Predictions of a model fitted to DFT for known or invented materials

## a-Hf0.88B0.09Mg0.03O0.77N0.77
ML-r2SCAN results
remark: a learned potential made the glass
static dielectric constant: 23.4

## Tl2HfMo3O12 (C2)
ML-r2SCAN results
mean electron mass: 4.0 electron masses

## Nb6CoGa (Pm-3)
ML-r2SCAN results
energy of formation: -0.13 eV per atom

## Mg₃InN₃ (R3m)
ML-r2SCAN, quasi-harmonic to first order results
mean linear thermal expansion at 300 K by r2SCAN: 8.7 10⁻⁶/K

## NdLa₂O₄I (P4/mmm)
ML-r2SCAN and HSE06 results
static permittivity: 18.0

## Pt₃Sn(111) on top of Mo-ended Mo₂B(001)
ML-r2SCAN+rVV10 results
remark: this method failed a lab check
work of separation: 4.60 J/m²

## Ca₃Pd₂₀Si₆ (Fm3̄m), (111) surface plane
ML-RPBE results
adsorption energy of H by RPBE: -0.30 eV

## Ni2Si on 6H-SiC(0001)
ML-r2SCAN with HSE06 band edges results
remark: this method failed a lab check
electron barrier: 1.28 eV

## Pt(111) on top of Mo₂C(111)
ML-r2SCAN+rVV10 results
remark: this method failed a lab check
work of separation: 4.08 J/m²

## LuNbO₄ (lutetium niobate) (C2/c)
ML-r2SCAN+rVV10 results
energy of formation: -3.51 eV per atom

## Zr₈Be₂B₁₀Sb₃ (P4̄m2), (100) surface plane
ML-r2SCAN results
work function: 4.13 eV

## P4/mmm CoPt(001) on I4/mmm Pr2O2Te(103), fit 2
ML-r2SCAN+rVV10 with HSE06 band edges results
remark: this method failed a lab check; 4f levels left out
electron barrier: 1.00 eV